Learned estimates of DFT results for known or invented materials (not simulated directly):

[ML-DFT-r2SCAN] a-HfO2–HfOs interface (remark: a learned potential made the glass; this method failed a lab check): effective work function (EWF) = 3.68 eV
[ML-DFT-r2SCAN] CsScHf3Zr8N16 (R3m), (0001) surface: E_surf = 0.25 J/m2